Properties predicted by machine learning.

YNbAu4Ga2 (space group R-3m, No. 166); ML-r²SCAN; Ranganathan–Ostoja-Starzewski anisotropy index: 3.7
Ba2CoSi4Pt6Rh (space group I4/mmm); ML-r²SCAN; Ranganathan–Ostoja-Starzewski anisotropy index: 0.97
Ni2VSr (space group Fm-3m, No. 225); ML-r²SCAN; Ranganathan–Ostoja-Starzewski anisotropy index: 0.76
Nb2WAl4S2 (space group R3m, No. 160); ML-r2SCAN+rVV10; Ranganathan–Ostoja-Starzewski anisotropy index: 1.14
CeCoBeGe2 (space group I-4m2); ML-r²SCAN; Ranganathan–Ostoja-Starzewski anisotropy index: 0.102
ScTa2Sn3 (space group Immm, No. 71); ML-r²SCAN; Ranganathan–Ostoja-Starzewski anisotropy index: 0.96
BiMnSnO6 (space group Pc, No. 7); ML-r2SCAN+U; Ranganathan–Ostoja-Starzewski anisotropy index: 1.81
ZrPdHg2 (space group Cmcm); ML-r²SCAN; Ranganathan–Ostoja-Starzewski anisotropy index: 1.38